orthorhombic Ni4Pa3Sb4 (space group Immm, orthorhombic) by ML-r2SCAN+rVV10 → Young's modulus 130 GPa